Machine-learning estimates, not calculations

* Cd(0001) on B-ended TiB2(0001) (aluminium diboride structure): surrogate r2SCAN+rVV10 (remark: this method has passed no lab check, and failed one on pairs that react) work of separation 2.1 J/m²
* I4/m Ti5Te4(100) on P-4m2 InGaAs2(100) [zincblende (110)]: surrogate r2SCAN+rVV10 (remark: this method failed a lab check: work of separation) work of separation 0.4 J/m²
* Fe₃O₄(100)/HfO₂(010) [Pbca] stack: surrogate r2SCAN+rVV10 (remark: this method failed a lab check: work of separation) work of separation 1.6 J/m²
* ScGe(111)/CaGeN₂(110) stack: surrogate r2SCAN+rVV10 (remark: this method failed a lab check: work of separation) work of separation 1.5 J/m²